Sm2Fe3Sn5 [I-43m] by ML-DFT-r2SCAN -> Poisson's ratio (μ) 0.283
IrRu₃Ca₂Ge₄ [R3c, #161] by ML-DFT-r2SCAN -> Poisson's ratio (μ) 0.280
Cu₂TiO₆Te [R3, #146] by ML-DFT-r2SCAN -> Poisson's ratio (μ) 0.334
Tb3Pt3Ga [Cmcm] by ML-DFT-r2SCAN -> Poisson's ratio (μ) 0.388
PdRu₆N₂ [P6̄2m, #189] by ML-DFT-r2SCAN -> Poisson's ratio (μ) 0.296
ScPd3Au2 [Cmmm] by ML-DFT-r2SCAN -> Poisson's ratio (μ) 0.343
InPr₃N [Pm3̄m, #221] by ML-DFT-r2SCAN -> Poisson's ratio (μ) 0.220
CuZr₅Si₃ [P6̄2m, #189] by ML-DFT-r2SCAN -> Poisson's ratio (μ) 0.264
Ca3AlSe [Pm-3m] by ML-DFT-r2SCAN -> Poisson's ratio (μ) 0.256
In₆LaCa₅ [Immm, #71] by ML-DFT-r2SCAN -> Poisson's ratio (μ) 0.267
Ti4NiP [P4/mcc] by ML-DFT-r2SCAN -> Poisson's ratio (μ) 0.308
AuCoZn₄ [C2/c, #15] by ML-DFT-r2SCAN -> Poisson's ratio (μ) 0.354
GaSc₁₁Se₃S₈ [I4₁md, #109] by ML-DFT-r2SCAN -> Poisson's ratio (μ) 0.241
BaSi₇Pt₅ [R3̄m, #166] by ML-DFT-r2SCAN -> Poisson's ratio (μ) 0.316
BiBr₃ (bismuth bromide) [R3̄, #148] by ML-r²SCAN+rVV10 -> Poisson's ratio (μ) 0.268
Ru4RhGa5 [P4/mmm] by ML-DFT-r2SCAN -> Poisson's ratio (μ) 0.304
Ba5InCu2Se7 [P-6m2] by ML-r²SCAN+rVV10 -> Poisson's ratio (μ) 0.292
SrCuAl [C2/m] by ML-DFT-r2SCAN -> Poisson's ratio (μ) 0.271
SrV7O12 [C2/m] by ML-r²SCAN+U -> Poisson's ratio (μ) 0.297
TaGd₇I₁₂ [R3̄, #148] by ML-r²SCAN+rVV10 -> Poisson's ratio (μ) 0.231
Pd₃CoCa₂C₄ [P4̄m2, #115] by ML-DFT-r2SCAN -> Poisson's ratio (μ) 0.343
IrCoFe₂ [R3m, #160] by ML-DFT-r2SCAN -> Poisson's ratio (μ) 0.314
C₂₄H₂₀Ru₆O₂ [P1̄, #2] by ML-r²SCAN+rVV10 -> Poisson's ratio (μ) 0.273
Co₃RuY₂Si₄ [P4̄m2, #115] by ML-DFT-r2SCAN -> Poisson's ratio (μ) 0.226
ScFeTeAs2Se [I4/m] by ML-r²SCAN+rVV10 -> Poisson's ratio (μ) 0.253
DySeO₃F [Pnma, #62] by ML-DFT-r2SCAN -> Poisson's ratio (μ) 0.278
Ga₃Ag₃Sr [P2₁/m, #11] by ML-DFT-r2SCAN -> Poisson's ratio (μ) 0.339
ScP₃O₉ (scandium metaphosphate) [Cc, #9] by ML-DFT-r2SCAN -> Poisson's ratio (μ) 0.174
SnAg₂Sc₃ [P4/mmm, #123] by ML-DFT-r2SCAN -> Poisson's ratio (μ) 0.325
PtNa₂N₂ [P3̄m1, #164] by ML-DFT-r2SCAN -> Poisson's ratio (μ) 0.285
C₃F₆BiSb₉O [P2₁/c, #14] by ML-r²SCAN+rVV10 -> Poisson's ratio (μ) 0.290
Rh₉VCu₂ [P4/mmm, #123] by ML-DFT-r2SCAN -> Poisson's ratio (μ) 0.302